Machine-learning estimates, not calculations

| Compound | Symmetry | System | Theory | Remark | Result |
|---|---|---|---|---|---|
| wurtzite GaN | - | 1NN complex of La occupying one Ga site with the Zn_Ga substitutional defect | surrogate HSE06 | shallow levels aren't counted | ε(0/-1) − E_V 0.8 eV |
| bixbyite In2O3 | Ia-3 | Se at an O site beside a B atom occupying an In site | estimated HSE06 | shallow levels aren't counted | +2/0 ionization level above the VBM 1.57 eV |
| β-Ga2O3 | - | Li_Ga-V_Ga complex | ML-estimated HSE06 | shallow levels aren't counted | E(+2/+1) − E_VBM 0.76 eV |
| zinc-blende InP | F-43m | Te substituting for P paired with the In vacancy | ML-predicted HSE06 | shallow levels aren't counted | transition level above valence band (0/-1) 0.43 eV |